Estimates, from a fitted model

compound | ML-estimated band-gap energy [eV]
CeSbO₃ (No. 62) | 2.11
BiMnO₂Cl | 2.55
Cu₃LiGeS₄ | 2.23
V₀.₇₅Nb₀.₂₅MoO₅ | 1.56
AgSnP | 0.80
SiB₆O | 2.93
NaSi₂C₃ | 2.30
Cu2Sn0.34Si0.66S3 | 1.76